Machine-learning estimates, not calculations

| Formula | Theory | Remark | Work of separation (WoS) [J/m2] |
|---|---|---|---|
| TiSe(10-10) on top of K<sub>2</sub>SnCl<sub>6</sub>(100) | ML-predicted r2SCAN+rVV10 | this method failed a lab check: work of separation | 0.36 |